Estimates, from a fitted model

# ML-estimated refractive index n; ML-estimated band gap energy [electron volts]
Ba4NbGaO8 = 2.02 3.8
BaBr1.95I0.05H4O2 = 1.73 5.8
trigonal Rb2Si4O9 [P-3c1, no. 165] = 1.60 7.1
Rb2Gd2Ti3O10 = 2.19 3.4
Sm2BaGa2O7 = 2.03 4.4
Er2Ti2S0.25O6.75 = 2.35 3.0
K2PbCl6 = 1.75 3.0
VBrCl4O3 = 2.07 1.9
RbFeZr3S8 = 2.57 1.1
Nb0.24Ta0.76BO4 [I41/amd] = 2.21 4.6
TlCaSeF7 [Cmcm] = 1.51 5.4
K2Ca(SnS3)2 = 2.13 2.6
Cd0.94Zn0.06Se = 2.51 1.8
YCl3O12 = 1.58 7.8
Rb2PtN2Cl2O4 = 1.68 2.8
Cl4H8P2Pd = 1.75 3.4